{"compound": "In0.4375Ga0.5625As/Hg0.4375Cd0.5625S on InP0.9375Sb0.0625(110)", "method": "ML-HSE06 + spin-orbit coupling", "remark": "this method failed a lab check", "electron barrier from the first layer into the second [eV]": -0.23}